Ba24Sb7(BiO3)8P [No. 74] | ML-r2SCAN meta-GGA | predicted band gap 0.8 eV
Zr4Ta27Nb2 [No. 12] | ML-r2SCAN meta-GGA | shear modulus 54 GPa
Cs4WS5 [P21/m] | ML-HSE06 hybrid DFT | optical dielectric constant 3.8
Li2Pt2In(0001) [No. 166] | ML-r2SCAN+rVV10 | WF 3.2 eV
Fm-3m BaTe(100) on Fd-3m Si(100) | ML-r2SCAN+rVV10 (remark: this method failed a lab check) | ideal work of separation 0.8 J/m2
Ag(100) (Fm-3m)/TaON(111) (P2_1/c) Schottky contact | ML-r2SCAN+rVV10 with HSE06 band edges (remark: this method failed a lab check) | ΦBn 0.3 eV
MgFe4Ni3P4O20 [No. 1] | ML-r2SCAN+U and HSE06 | optical dielectric constant 3.5
BL InBr(ONa)2 (SG #62) | ML-r2SCAN+rVV10 (remark: this method failed a lab check) | W_sep 0.31 J/m2
ZnCr2O7 [P21] | ML-HSE06 hybrid DFT | predicted band gap 3.7 eV
Y2SbSe4 [Cm] | ML-r2SCAN+rVV10 (remark: without LO-TO splitting) | top zone-centre optical mode 217 cm^-1
CdGaN [No. 129] | ML-r2SCAN meta-GGA | ρ(300 K) 14 μΩ cm
non-crystalline B0.67Al0.27P0.06O1.56 | ML-r2SCAN with HSE06's shift (remark: a learned potential made the glass; this method failed a lab check) | predicted Eg (Tauc) 7.4 eV